{"formula": "V₄₀H₂₄F₄N₂Ba₈Ru₂", "sg": "P1̄", "xc": "ML-r²SCAN+rVV10", "spin polarization of the current [%]": 0}